Estimates for ideal, clean interfaces

1. BaHI(001) (P4/nmm) covered by CdBr<sub>2</sub>(0001) (P6<sub>3</sub>mc): estimated r2SCAN+rVV10 work of separation W<sub>sep</sub> 0.18 J/m2
2. P3121 Te(10-10) on Cmcm CaSO4(100): estimated r2SCAN+rVV10 work of separation W<sub>sep</sub> 0.22 J/m2
3. P4/nmm NaMgAs(001) on R-3m Sb2Te3(0001): estimated r2SCAN+rVV10 work of separation W<sub>sep</sub> 0.33 J/m2
4. La(001) deposited on Ta-terminated TaN(0001) (ε-TaN structure): estimated r2SCAN+rVV10 (remark: this method has passed no lab check, and failed one on pairs that react) work of separation W<sub>sep</sub> 3.57 J/m2
5. La<sub>2</sub>O<sub>3</sub>(0001) (P-3m1) covered by CdF<sub>2</sub>(111) (Fm-3m): estimated r2SCAN+rVV10 work of separation W<sub>sep</sub> 1.58 J/m2
6. SrS<sub>2</sub>(001) (I4/mcm) covered by Ba<sub>2</sub>Nb<sub>5</sub>O<sub>9</sub>(001) (P4/mmm): estimated r2SCAN+rVV10 (remark: this method failed a lab check: work of separation) work of separation W<sub>sep</sub> 2.01 J/m2
7. Fm-3m BaO(100) on F-43m ScPdSb(100): estimated r2SCAN+rVV10 work of separation W<sub>sep</sub> 0.92 J/m2
8. YCo<sub>5</sub>(0001) (P6/mmm) covered by RuAl(100) (Pm-3m): estimated r2SCAN+rVV10 work of separation W<sub>sep</sub> 4.49 J/m2
9. Pm-3m BaNbO3(100) on Fm-3m ZrN(100): estimated r2SCAN+rVV10 work of separation W<sub>sep</sub> 1.68 J/m2
10. La(001) deposited on KCl(110) (rock salt type): estimated r2SCAN+rVV10 (remark: this method failed a lab check: a work of adhesion's change between two substrates) work of separation W<sub>sep</sub> 0.59 J/m2
11. CrB<sub>4</sub>(101) (Pnnm) covered by Fe(110) (Im-3m): estimated r2SCAN+rVV10 work of separation W<sub>sep</sub> 4.32 J/m2
12. CdSe(110) (F-43m) covered by YAg(100) (Pm-3m): estimated r2SCAN+rVV10 (remark: this method failed a lab check: work of separation) work of separation W<sub>sep</sub> 2.35 J/m2
13. CdSe(110) (F-43m) covered by BaPd(010) (Cmcm): estimated r2SCAN+rVV10 (remark: this method failed a lab check: work of separation) work of separation W<sub>sep</sub> 0.92 J/m2
14. I4/mmm Pr2O2Te(101) on P63/mmc Sc2O2S(0001): estimated r2SCAN+rVV10 work of separation W<sub>sep</sub> 0.53 J/m2
15. Sr(111) deposited on BaWO<sub>4</sub>(101) (scheelite type): estimated r2SCAN+rVV10 (remark: this method failed a lab check: a work of adhesion's change between two substrates) work of separation W<sub>sep</sub> 0.75 J/m2
16. RuO<sub>2</sub>(110) (P4<sub>2</sub>/mnm) covered by LaSb(100) (Fm-3m): estimated r2SCAN+rVV10 work of separation W<sub>sep</sub> 2.38 J/m2
17. MgSb<sub>2</sub>O<sub>6</sub>(001) (P4<sub>2</sub>/mnm) covered by BAs(110) (F-43m): estimated r2SCAN+rVV10 work of separation W<sub>sep</sub> 2.71 J/m2
18. R-3c Cr2O3(01-12) on Pbca HfO2(010): estimated r2SCAN+rVV10 work of separation W<sub>sep</sub> 3.02 J/m2
19. SiO<sub>2</sub>(001) (I-42d) covered by Pt<sub>2</sub>Ge(10-11) (P-62m): estimated r2SCAN+rVV10 (remark: this method failed a lab check: work of separation) work of separation W<sub>sep</sub> 1.53 J/m2
20. I4/mcm W2B(211) on I41/amd Mg2NF(001): estimated r2SCAN+rVV10 (remark: this method failed a lab check: work of separation) work of separation W<sub>sep</sub> 1.95 J/m2
21. SrGeTeO<sub>6</sub>(11-20) (P312) covered by FePd(101) (P4/mmm): estimated r2SCAN+rVV10 (remark: this method failed a lab check: work of separation) work of separation W<sub>sep</sub> 2.02 J/m2
22. Cmcm VB(010) on F-43m AlSb(110): estimated r2SCAN+rVV10 (remark: this method failed a lab check: work of separation) work of separation W<sub>sep</sub> 2.87 J/m2
23. KLaTe<sub>2</sub>(10-14) (R-3m) covered by TaAs(103) (I4<sub>1</sub>md): estimated r2SCAN+rVV10 (remark: this method failed a lab check: work of separation) work of separation W<sub>sep</sub> 0.5 J/m2
24. MnTe(10-12) (P6<sub>3</sub>/mmc) covered by C(0001) (P6<sub>3</sub>/mmc): estimated r2SCAN+rVV10 (remark: this method failed a lab check: work of separation) work of separation W<sub>sep</sub> 0.29 J/m2